Estimates, from a fitted model

Columns: ML-estimated band gap [electronvolts]; ML-estimated volume per atom [Å³]; ML-estimated bulk modulus [GPa]; ML-estimated enthalpy of formation from the elements [eV/atom]; ML-estimated shear modulus [GPa]
Ba0.97Al4Hg0.03Se7, 3.35, 25.8, 35, -1.33, 19.6
GaSb0.74P0.26, 0.95, 26.1, 65, -0.28, 37.9
AlInTl2S4, 2.50, 25.1, 30, -0.81, 15.2
HfZn2O4, 4.22, 11.82, 160, -2.68, 63
BaKAs, 1.03, 35.9, 26, -0.94, 12.7
NaDy2TaO6, 4.67, 12.86, 130, -3.39, 68
MgLiAsO4, 5.76, 10.78, 90, -2.30, 56
K0.33Na0.67Cl (Fm-3m, #225), 8.30, 25.1, 23, -2.18, 12.7
AgRb2SbSe4, 1.57, 32.2, 17, -0.69, 8.2
Se0.95S0.05, 1.91, 27.6, 15, 0.03, 9.3
Pb0.97Ge0.03ClF (P4/nmm, #129), 4.84, 20.3, 48, -1.86, 18.2
Gd5As2H3S9, 2.22, 19.78, 56, -1.54, 28.8
Pb4Ca3F14, 6.13, 15.62, 66, -3.12, 29.4
AlCsGe2Se6, 2.36, 29.2, 21, -0.79, 12.2
Ni4FeO5, 3.43, 9.38, 190, -1.32, 82
Be5TeS4 (I4/mmm, #139), 3.49, 16.02, 90, -1.03, 57
SnZr0.76Ti0.24Se3, 0.85, 25.4, 32, -1.03, 18.5
Eu0.6Er0.4H2, 1.36, 12.65, 52, -0.72, 35.3
In2Er3Se7I, 1.71, 27.2, 43, -1.46, 20.8
CsB2.8Ni0.2O5 (P212121), 4.35, 13.85, 33, -2.56, 20.4
InZn2KBr2O3, 4.42, 22.9, 30, -1.70, 14.4
Rb0.94Cs0.06HgAsSe3, 1.84, 30.1, 18, -0.54, 9.5
Cs2AgBiBr5.7I0.3, 2.19, 36.6, 23, -1.24, 8.8
Rb2In2.92Mg0.08, 0.41, 37.8, 20, -0.23, 9.4
HgAl2Te4, 1.79, 31.3, 33, -0.50, 17.9
Ca0.4416Mg0.4784Ga2O4, 5.01, 12.63, 110, -2.56, 42.6
Sm1.88La0.12O3, 4.99, 15.67, 140, -3.77, 57
Tl0.125Na1.125Bi7.25Pb3.5Se15, 0.50, 28.2, 44, -0.43, 19.3
In1.05Sb0.95Se0.15, 0.24, 33.2, 47, -0.19, 21.0
TaCsAsO5Cl (P4/nmm, #129), 4.20, 19.19, 33, -2.25, 22.4
PrKSiS4, 3.53, 25.3, 28, -1.67, 15.4
CuGaZn2Te3P, 1.33, 24.9, 55, -0.42, 28.8